Output of a DFT surrogate for known or invented materials (not calculations):

ML-HSE06+SOC run on InxGa1−xSb (x = 0.3125)/InxAl1−xSb (x = 0.125) heterojunction, (001) orientation, at the in-plane lattice constant of In0.125Al0.875Sb (remark: this method failed a lab check) finished: electron barrier from the first layer into the second = 0.76 eV
ML-HSE06+SOC run on Ge/Si0.125Ge0.84375Sn0.03125 heterojunction, (001) orientation, at the in-plane lattice constant of Si0.5Ge0.5 (remark: this method failed a lab check) finished: electron barrier from the first layer into the second = -0.05 eV
ML-HSE06+SOC run on InxAl1−xAs (x = 0.75)/InxAl1−xAs (x = 0.8125) heterojunction, (001) orientation, at the in-plane lattice constant of AlAs (remark: this method failed a lab check) finished: electron barrier from the first layer into the second = -0.09 eV
ML-HSE06+SOC run on In0.4375Ga0.5625As0.9375Sb0.0625/Zn0.5Mg0.5Te on InP(001) (remark: this method failed a lab check) finished: electron barrier from the first layer into the second = 1.32 eV
ML-HSE06+SOC run on InxGa1−xN (x = 0.125)/GaP heterojunction, (0001) orientation, at the in-plane lattice constant of ZnO (remark: this method failed a lab check) finished: electron barrier from the first layer into the second = 0.22 eV
ML-HSE06+SOC run on AlxGa1−xN (x = 0.625)/In0.0625Al0.375Ga0.5625N heterojunction, (0001) orientation, at the in-plane lattice constant of Al0.75Ga0.25N (remark: this method failed a lab check) finished: electron barrier from the first layer into the second = -0.58 eV
ML-HSE06+SOC run on Hg0.25Zn0.75Se0.625Te0.375/In0.4375Al0.5625As0.3125P0.1875Sb0.5 heterojunction, (110) orientation, at the in-plane lattice constant of GaAs (remark: this method failed a lab check) finished: electron barrier from the first layer into the second = 0.14 eV
ML-HSE06+SOC run on In0.1875Al0.0625Ga0.75As/Al0.75Ga0.25As0.875P0.125 heterojunction, (110) orientation, at the in-plane lattice constant of GaAs (remark: this method failed a lab check) finished: electron barrier from the first layer into the second = 0.28 eV
ML-HSE06+SOC run on GaAs0.5625Sb0.4375/In0.5625Al0.4375Sb on InAs0.0625P0.9375(001) (remark: this method failed a lab check) finished: electron barrier from the first layer into the second = 0.40 eV
ML-HSE06+SOC run on AlxGa1−xAs (x = 0.3125)/InxGa1−xP (x = 0.4375) heterojunction, (001) orientation, at the in-plane lattice constant of InP (remark: this method failed a lab check) finished: electron barrier from the first layer into the second = 0.02 eV
ML-HSE06+SOC run on Al0.375Ga0.625As/Zn0.5625Mg0.4375S on GaAs(001) (remark: this method failed a lab check) finished: electron barrier from the first layer into the second = -0.07 eV
ML-HSE06+SOC run on Al0.75Ga0.25As0.5625Sb0.4375/InP heterojunction, (001) orientation, at the in-plane lattice constant of GaAs (remark: this method failed a lab check) finished: electron barrier from the first layer into the second = -0.35 eV